Cu₂GaSbS₄ [Pmn2₁] / ML-r²SCAN / bulk modulus 66 GPa